Mg4Sc9Al4Ir3S28 [#173] / ML-r²SCAN / high-frequency dielectric constant ε∞ (r2SCAN) 7.1
Sc11Ta3O24 [#1] / ML-r²SCAN / predicted band gap 4.2 eV